Approximate values from a learned model

Compound, Symmetry, System, Theory, Result
cubic La3Mg3Ta6H3N16, #225, temperature: 300, ML-DFT-r2SCAN, "isotopically pure average lattice thermal conductivity at room temperature (r2SCAN, BTE) 3.3 W m-1 K-1"
tetragonal Li2MgMn2Rh4O12, #91, evaluated at temperature T = 300 K, ML-r²SCAN+U, lattice thermal conductivity without isotope scattering 20.0 W m-1 K-1
tetragonal Mg3BeSe4, #121, evaluated at temperature T = 300 K, ML-r²SCAN+rVV10, lattice thermal conductivity without isotope scattering 19.0 W m-1 K-1
tetragonal KUSi2O7, #127, evaluated at temperature T = 300 K, ML-r²SCAN+U, lattice thermal conductivity without isotope scattering 2.72 W m-1 K-1
tetragonal CaGa2GeN4, #121, evaluated at temperature T = 300 K, ML-DFT-r2SCAN, lattice thermal conductivity without isotope scattering 25.6 W m-1 K-1
tetragonal Ti3Au4Sn4, #121, temperature: 300, ML-r²SCAN+rVV10, "isotopically pure average lattice thermal conductivity at room temperature (r2SCAN, BTE) 8.2 W m-1 K-1"
monoclinic Pb2ThHfS6, #14, temperature: 300, ML-r²SCAN+rVV10, "isotopically pure average lattice thermal conductivity at room temperature (r2SCAN, BTE) 0.82 W m-1 K-1"
monoclinic RhVSe2O8, #14, -, ML-r²SCAN+D4, "isotopically pure average lattice thermal conductivity at room temperature (r2SCAN, BTE) 4.9 W m-1 K-1"
orthorhombic Ba2SnSe3F2, #62, evaluated at temperature T = 300 K, ML-DFT-r2SCAN, lattice thermal conductivity without isotope scattering 1.74 W m-1 K-1
orthorhombic Ag2InSbS4, #31, evaluated at temperature T = 300 K, ML-r²SCAN+rVV10, lattice thermal conductivity without isotope scattering 0.68 W m-1 K-1
Gd3GaO6, R-3, -, ML-DFT-r2SCAN, "isotopically pure average lattice thermal conductivity at room temperature (r2SCAN, BTE) 7.0 W m-1 K-1"
monoclinic Y4Hf3Th3N12, #12, evaluated at temperature T = 300 K, ML-DFT-r2SCAN, lattice thermal conductivity without isotope scattering 4.9 W m-1 K-1
AgCdVS4, Cmcm, at 300 K, ML-DFT-r2SCAN, lattice thermal conductivity without isotope scattering 0.87 W m-1 K-1
AuAlSnTe4, Cc, at 300 K, ML-DFT-r2SCAN, lattice thermal conductivity without isotope scattering 0.69 W m-1 K-1
Hg3CaTe4, P-4, -, ML-DFT-r2SCAN, "isotopically pure average lattice thermal conductivity at room temperature (r2SCAN, BTE) 0.302 W m-1 K-1"
monoclinic Ba3Bi2Se6, #12, evaluated at temperature T = 300 K, ML-r²SCAN+rVV10, lattice thermal conductivity without isotope scattering 0.92 W m-1 K-1
monoclinic Sn(SeO4)2, #15, -, ML-r²SCAN+rVV10, "isotopically pure average lattice thermal conductivity at room temperature (r2SCAN, BTE) 2.04 W m-1 K-1"
orthorhombic Ag3InF6, #38, -, ML-DFT-r2SCAN, "isotopically pure average lattice thermal conductivity at room temperature (r2SCAN, BTE) 0.72 W m-1 K-1"
Ca5Sn2As6, P2/m, temperature: 300, ML-DFT-r2SCAN, "isotopically pure average lattice thermal conductivity at room temperature (r2SCAN, BTE) 1.45 W m-1 K-1"
orthorhombic Mg2GeO4, #62, temperature: 300, ML-DFT-r2SCAN, "isotopically pure average lattice thermal conductivity at room temperature (r2SCAN, BTE) 9.0 W m-1 K-1"
rhombohedral K4ZnP2, #166, evaluated at temperature T = 300 K, ML-DFT-r2SCAN, lattice thermal conductivity without isotope scattering 1.63 W m-1 K-1
CaSeS3, Pnma, at 300 K, ML-r²SCAN+rVV10, lattice thermal conductivity without isotope scattering 1.66 W m-1 K-1
HfCuO3, R-3, -, ML-r²SCAN+rVV10, "isotopically pure average lattice thermal conductivity at room temperature (r2SCAN, BTE) 6.2 W m-1 K-1"
orthorhombic Be2AsP, #19, evaluated at temperature T = 300 K, ML-DFT-r2SCAN, lattice thermal conductivity without isotope scattering 25.5 W m-1 K-1
Fr9YSn12H6Ir4, P-1, at 300 K, ML-DFT-r2SCAN, lattice thermal conductivity without isotope scattering 0.43 W m-1 K-1
Ba2HgSbAs, Cmc21, at 300 K, ML-r²SCAN+rVV10, lattice thermal conductivity without isotope scattering 0.84 W m-1 K-1
trigonal MgGa2S4, #164, -, ML-r²SCAN+rVV10, "isotopically pure average lattice thermal conductivity at room temperature (r2SCAN, BTE) 15.5 W m-1 K-1"
La3MoO6, R-3, at 300 K, ML-DFT-r2SCAN, lattice thermal conductivity without isotope scattering 7.2 W m-1 K-1
hexagonal La3LuBeS7, #173, evaluated at temperature T = 300 K, ML-DFT-r2SCAN, lattice thermal conductivity without isotope scattering 1.88 W m-1 K-1
tetragonal TiSnO3, #99, evaluated at temperature T = 300 K, ML-DFT-r2SCAN, lattice thermal conductivity without isotope scattering 4.8 W m-1 K-1
AsBrF2, Pmmn, at 300 K, ML-r²SCAN+U, lattice thermal conductivity without isotope scattering 0.86 W m-1 K-1
C36H34N4O4, P-1, at 300 K, ML-DFT-r2SCAN, lattice thermal conductivity without isotope scattering 1.66 W m-1 K-1